A fitted model's guesses for known or invented materials (not calculations)

| crystal | method | remark | result |
|---|---|---|---|
| SiC(100) (F-43m)/cubic GaP(100) interface, lattice match 2 | ML-r²SCAN+rVV10 with HSE06 band edges | - | barrier height for electrons going from GaP to SiC -0.67 eV |
| emplectite BiCuS2(100)/cubic C(111) interface | ML-r²SCAN+rVV10 with HSE06 band edges | - | barrier height for electrons going from C to BiCuS2 -3.38 eV |
| rhombohedral RbSmS2(10-11)/orthorhombic AlInN2(010) [wurtzite (10-10)] interface | ML-r²SCAN+rVV10 with HSE06 band edges | 4f levels left out | barrier height for electrons going from AlInN2 to RbSmS2 0.34 eV |
| F-43m CdTe(110) on R-3m LaCuO2(01-12) | ML-r²SCAN+rVV10 with HSE06 band edges | - | barrier height for electrons going from LaCuO2 to CdTe -1.65 eV |
| tetragonal ThOS(001)/X1-La2SiO5(100) interface | ML-r²SCAN+rVV10 with HSE06 band edges | - | barrier height for electrons going from La2SiO5 to ThOS -3.99 eV |
| R-3m Ba3V2O8(0001) on Fm-3m PbSe(111) | ML-r²SCAN+rVV10 with HSE06 band edges | - | barrier height for electrons going from PbSe to Ba3V2O8 1.99 eV |
| α-GaGeTe(0001)/hexagonal BeO(0001)A interface | ML-r²SCAN+rVV10 with HSE06 band edges | - | barrier height for electrons going from BeO to GaGeTe -5.43 eV |
| cubic La2Hf2O7(110)/ferroelectric orthorhombic HfO2(100) interface | ML-r²SCAN+rVV10 with HSE06 band edges | - | barrier height for electrons going from HfO2 to La2Hf2O7 0.58 eV |
| monoclinic BiSe2(100)/PbFCl-type LaSF(001) interface | ML-r²SCAN+rVV10 with HSE06 band edges | - | barrier height for electrons going from LaSF to BiSe2 0.06 eV |
| cubic Ar(100)/cubic Si(110) interface, lattice match 3 | ML-r²SCAN+rVV10 with HSE06 band edges | - | barrier height for electrons going from Si to Ar 3.65 eV |
| Fm-3m BaS(100) on I-42d CuBS2(110) | ML-r²SCAN+rVV10 with HSE06 band edges | - | barrier height for electrons going from CuBS2 to BaS 0.78 eV |
| rhombohedral Sr3P2O8(01-12)/fluorite-type HgF2(110) interface | ML-r²SCAN+rVV10 with HSE06 band edges | - | barrier height for electrons going from HgF2 to Sr3P2O8 5.80 eV |
| cubic PbSe(100)/orthorhombic SrSnO3(010) interface | ML-r²SCAN+rVV10 with HSE06 band edges | - | barrier height for electrons going from SrSnO3 to PbSe -0.44 eV |
| Fm-3m SrF2(111) on R-3m Sr3P2O8(0001) | ML-r²SCAN+rVV10 with HSE06 band edges | - | barrier height for electrons going from Sr3P2O8 to SrF2 -1.70 eV |
| Pm-3m LaAlO3(100) on R-3m RbLuO2(10-14) | ML-r²SCAN+rVV10 with HSE06 band edges | - | barrier height for electrons going from RbLuO2 to LaAlO3 -0.07 eV |
| orthorhombic Na2PtO2(010)/RhGaN2(100) (Pmc2_1) [wurtzite (11-20)] interface | ML-r²SCAN+rVV10 with HSE06 band edges | - | barrier height for electrons going from RhGaN2 to Na2PtO2 0.76 eV |
| α-CdP2(100)/rhombohedral NaLuS2(10-14) interface | ML-r²SCAN+rVV10 with HSE06 band edges | - | barrier height for electrons going from NaLuS2 to CdP2 0.14 eV |
| orthorhombic BaB2Se6(001)/tetragonal CdSnAs2(100) interface | ML-r²SCAN+rVV10 with HSE06 band edges | - | barrier height for electrons going from CdSnAs2 to BaB2Se6 1.29 eV |
| X1-La2SiO5(100)/hexagonal WSe2(0001) interface, lattice match 2 | ML-r²SCAN+rVV10 with HSE06 band edges | - | barrier height for electrons going from WSe2 to La2SiO5 3.68 eV |
| cubic OsSi(100)/trigonal SnSe2(0001) interface | ML-r²SCAN+rVV10 with HSE06 band edges | - | barrier height for electrons going from SnSe2 to OsSi 0.43 eV |
| hexagonal PbI2(0001) [4H polytype]/orthorhombic NiFe2O4(100) [spinel (110)] interface | ML-r²SCAN+rVV10 with HSE06 band edges | - | barrier height for electrons going from NiFe2O4 to PbI2 -0.30 eV |
| orthorhombic InPO4(011)/tetragonal HfO2(100) interface | ML-r²SCAN+rVV10 with HSE06 band edges | - | barrier height for electrons going from HfO2 to InPO4 -2.34 eV |
| fluorite CaF2(111)/cubic SrZrO3(110) interface | ML-r²SCAN+rVV10 with HSE06 band edges | - | barrier height for electrons going from SrZrO3 to CaF2 1.74 eV |
| monoclinic HfZrO4(001) [ferroelectric hafnia (100)]/monoclinic SrSiO3(100) interface, lattice match 2 | ML-r²SCAN+rVV10 with HSE06 band edges | - | barrier height for electrons going from SrSiO3 to HfZrO4 -0.75 eV |